Estimates, from a fitted model

Columns: ML-estimated work function [eV]; ML-estimated atomic volume [Å³]; ML-estimated melting temperature [K]
Tl2S3: 4.49 25.8 663
NbP0.2375Pt0.7125: 4.38 15.79 1961
Nb3.59Ge0.41: 4.22 17.76 2147
PbBi1.7Sb0.3Te4: 5.10 33.1 881
As2 Cs1 Ge2 [#139]: 2.93 29.4 998
ordered Ga0.25Al0.75: 4.24 17.02 681
Ca1 Mn3 O10 Zn3: 5.53 9.86 1616
B2 La1: 2.33 14.05 2166